Surrogate-model predictions

When the Na_B-V_N pair in BN in F-43m is calculated with ML-estimated HSE06, the energy released by the reaction Na_B(-2) + v_N(+1) → Na_B–v_N(-1) is 4.53 eV.
We ran ML-HSE06 on the first-neighbour pair formed by a single O interstitial and the In-on-Y substitution in cubic Y2O3 in Ia-3 and found that its charge-neutral pair binding energy is 0.13 eV.
When In on Ge's site next to Li on Ge's site in quartz-type GeO2 is calculated with ML-estimated HSE06, the binding energy of the pair in charge state -1 is 1.29 eV.
We ran ML-estimated r2SCAN on Cu_Si with a neighbouring V_Si with charge 0 in Si (diamond-cubic) and found that its diffusion barrier is 1.04 eV.
We ran ML-predicted r2SCAN on migration of interstitial Cr in Y3Al5O12 in Ia-3d (garnet, charge +3) and found that its migration barrier is 1.08 eV.
We ran ML-predicted HSE06 on Te_N bound to a nearest-neighbour N vacancy with charge 0 in AlN in P63mc (wurtzite) and found that its energy barrier for diffusion (excluding formation) is 5.25 eV.
When the 1NN complex of Te substituting for O with the Zn_Sc substitutional defect in cubic Sc2O3 is calculated with ML-estimated HSE06, the energy released by the reaction Te_O(-2) + Zn_Sc(-1) → Te_O–Zn_Sc(-3) is 1.26 eV.
When the F interstitial next to Cl substituting for As in zinc-blende GaAs in F-43m is calculated with ML-estimated HSE06, the binding energy (positive if they attract) (Fermi level at the conduction band's bottom) is 0.61 eV.
We ran estimated HSE06 on C on O's site next to interstitial N in α-SnO and found that its neutral binding energy is 1.46 eV.
When substitutional Te on the Se sublattice diffusing with a Se vacancy [0] in zinc-blende ZnSe is calculated with estimated HSE06, the activation energy for migration is 2.49 eV.
When substitutional carbon on the oxygen sublattice next to a lanthanum atom occupying a gallium site in monoclinic Ga2O3 is calculated with ML-estimated HSE06, the association energy for C_O(+2) + La_Ga(0) → C_O–La_Ga(+2) is 0.35 eV.
When Ru_i^0 in HfSiO4 (zircon-type) is calculated with ML-predicted r2SCAN, the migration energy is 0.98 eV.
When a complex of O at a C site and interstitial Co in 4H-SiC in P63mc is calculated with estimated HSE06 (remark: shallow levels aren't counted), the 0/-1 level, VBM-referenced is 3.1 eV.
When substitutional scandium on the aluminum sublattice next to zinc at an aluminum site in α-Al2O3 is calculated with ML-HSE06, the binding energy (positive if they attract) (between neutral defects) is 0.2 eV.
When substitutional Hf on the Ga sublattice beside Al on the Ga site in wurtzite GaN is calculated with estimated HSE06, the association energy for Al_Ga(0) + Hf_Ga(+1) → Al_Ga–Hf_Ga(+1) is 0.02 eV.
When the V_O-K_i complex in bixbyite In2O3 in Ia-3 is calculated with surrogate HSE06, the energy lowering upon pairing, v_O(+1) + K_i(+1) → v_O–K_i(+2) is -0.31 eV.